Estimated by a model fitted to DFT

estimated HSE06 gives Mg on Hf's site next to interstitial vanadium (V, which isn't a vacancy) in HfO2 [Pca21] (remark: shallow levels aren't counted) a transition level above valence band (-2/-3) of 5.32 eV.
ML-predicted HSE06 predicts that the complex formed by a nitrogen interstitial and a scandium-on-indium substitution in zinc-blende indium phosphide [F-43m] (remark: shallow levels aren't counted) has a transition level above valence band (0/-1) of 0.89 eV.
surrogate HSE06 predicts that the complex formed by a nickel interstitial and a zinc-on-scandium substitution in C-type scandium oxide (remark: shallow levels aren't counted) has a transition level above valence band (-1/-3) of 5.5 eV.
estimated HSE06 gives the complex formed by a niobium-on-gallium substitution and a calcium-on-gallium substitution in wurtzite gallium nitride (remark: shallow levels aren't counted) a transition level above valence band (+1/0) of 2.61 eV.
ML-HSE06 predicts that the complex formed by an oxygen-on-phosphorus substitution and a magnesium-on-gallium substitution in zinc-blende gallium phosphide (remark: shallow levels aren't counted) has a transition level above valence band (-1/-2) of 1.9 eV.
ML-estimated HSE06 predicts that the complex formed by a cobalt interstitial and a zinc-on-gallium substitution in beta-gallium oxide (remark: shallow levels aren't counted) has a transition level above valence band (+1/0) of 3.05 eV.
ML-estimated HSE06 predicts that a vacancy of N next to interstitial Be in wurtzite AlN [P63mc] (remark: shallow levels aren't counted) has a transition level above valence band (-1/-2) of 5.38 eV.
ML-estimated HSE06 gives the complex formed by a nickel interstitial and an aluminum-on-germanium substitution in zinc-blende Si₀.₅Ge₀.₅ [F-43m] (an ordered alloy) (remark: shallow levels aren't counted) a transition level above valence band (0/-1) of 0.47 eV.
ML-predicted HSE06 gives the complex formed by the oxygen vacancy and a carbon-on-oxygen substitution in periclase (magnesium oxide) (remark: shallow levels aren't counted) a transition level above valence band (0/-1) of 4.25 eV.
ML-estimated HSE06 predicts that Sb on Al's site next to Se on As's site in zinc-blende AlAs [F-43m] (remark: shallow levels aren't counted) has a transition level above valence band (+2/+1) of 0.52 eV.
ML-estimated HSE06 predicts that the complex formed by a magnesium-on-tungsten substitution and a fluorine-on-selenium substitution in 2H-tungsten diselenide (remark: shallow levels aren't counted) has a transition level above valence band (+1/0) of 0.03 eV.
surrogate HSE06 predicts that the complex formed by an oxygen-on-carbon substitution and a fluorine-on-carbon substitution in 4H-silicon carbide (remark: shallow levels aren't counted) has a transition level above valence band (+1/0) of 2.64 eV.
ML-predicted HSE06 predicts that the complex formed by a sodium-on-zinc substitution and a silver-on-zinc substitution in cubic zinc sulfide (remark: shallow levels aren't counted) has a transition level above valence band (-1/-2) of 1.17 eV.
surrogate HSE06 gives the complex formed by a chlorine interstitial and a phosphorus-on-nitrogen substitution in zinc-blende boron nitride (remark: shallow levels aren't counted) a transition level above valence band (+3/+1) of 0.08 eV.
ML-predicted HSE06 predicts that the complex formed by a sodium-on-beryllium substitution and a lithium-on-beryllium substitution in bromellite (beryllium oxide) (remark: shallow levels aren't counted) has a transition level above valence band (0/-1) of 1.29 eV.
ML-predicted HSE06 gives the complex formed by a carbon interstitial and silicon on a lattice site in diamond-cubic germanium (remark: shallow levels aren't counted) a transition level above valence band (+1/0) of 0.04 eV.
ML-HSE06 predicts that the complex formed by a sodium interstitial and a nitrogen-on-arsenic substitution in cubic boron arsenide (remark: shallow levels aren't counted) has a transition level above valence band (+1/0) of 0.9 eV.
surrogate HSE06 gives the complex formed by a sodium interstitial and a scandium-on-hafnium substitution in ordered Hf₀.₅Zr₀.₅O₂ [Pc] (an ordered alloy) (remark: shallow levels aren't counted) a transition level above valence band (+1/0) of 0.53 eV.
ML-HSE06 gives the complex formed by a manganese interstitial and a gallium-on-tin substitution in rutile tin dioxide (remark: shallow levels aren't counted) a transition level above valence band (+2/+1) of 1.79 eV.
ML-estimated HSE06 gives the complex formed by a chromium interstitial and a silver-on-zinc substitution in wurtzite zinc oxide [P6₃mc] (remark: shallow levels aren't counted) a transition level above valence band (+1/0) of 2.07 eV.
ML-estimated HSE06 gives the complex formed by a nickel interstitial and silver on a lattice site in silicon-I (remark: shallow levels aren't counted) a transition level above valence band (+1/0) of 0.2 eV.
estimated HSE06 gives Fe on La's site next to Hf on La's site in hexagonal La2O3 [P-3m1] (remark: shallow levels aren't counted) a transition level above valence band (+2/+1) of 0.92 eV.
surrogate HSE06 gives the complex formed by the oxygen self-interstitial and a rhenium-on-zirconium substitution in monoclinic zirconia [P2₁/c] (remark: shallow levels aren't counted) a transition level above valence band (-2/-3) of 5.13 eV.
ML-predicted HSE06 predicts that the complex formed by a sodium-on-copper substitution and a gallium-on-copper substitution in cuprite (cuprous oxide) (remark: shallow levels aren't counted) has a transition level above valence band (+2/+1) of 0.72 eV.
ML-HSE06 gives B on Al's site next to interstitial Al in α-Al2O3 [R-3c] (remark: shallow levels aren't counted) a transition level above valence band (+1/0) of 6.78 eV.
ML-HSE06 gives the complex formed by a manganese interstitial and the germanium vacancy in rutile germanium dioxide [P4₂/mnm] (remark: shallow levels aren't counted) a transition level above valence band (+2/+1) of 0.83 eV.
surrogate HSE06 gives the complex formed by a fluorine interstitial and a calcium-on-silicon substitution in low quartz (silica) (remark: shallow levels aren't counted) a transition level above valence band (-1/-2) of 3.5 eV.
ML-HSE06 gives the complex formed by a zirconium-on-molybdenum substitution and a boron-on-molybdenum substitution in 2H-molybdenum disulfide (remark: shallow levels aren't counted) a transition level above valence band (-2/-3) of 1.1 eV.
ML-estimated HSE06 predicts that Mg on Ga's site next to interstitial Cl in zinc-blende GaAs [F-43m] (remark: shallow levels aren't counted) has a transition level above valence band (0/-2) of 1.05 eV.
ML-estimated HSE06 gives the complex formed by a copper interstitial and a phosphorus-on-oxygen substitution in zircon (ZrSiO₄) (remark: shallow levels aren't counted) a transition level above valence band (+4/+3) of 1.6 eV.
surrogate HSE06 gives the complex formed by a lithium interstitial and a nitrogen-on-oxygen substitution in cubic yttrium oxide [Ia-3] (remark: shallow levels aren't counted) a transition level above valence band (+3/+1) of 1.47 eV.
ML-estimated HSE06 predicts that Fe on Zn's site next to S on O's site in InGaZnO4 [P2/m] (an ordered alloy) (remark: shallow levels aren't counted) has a transition level above valence band (+3/+1) of 0.74 eV.